Crystal & Space group & Method & Remark & Result \\
\hline
P-3m1 Ta2C(0001) on P63/mmc LiO(10-10) & - & ML-r2SCAN+rVV10 with HSE06 band edges & this method failed a lab check & Schottky barrier Φ$_{n}$ 2.5 eV \\
rhombohedral Fr$_{4}$CdSb$_{2}$Br$_{3}$Cl$_{9}$ & R$\bar{3}$m & ML-HSE06 & - & clamped-ion dielectric permittivity ε(∞) 3.5 \\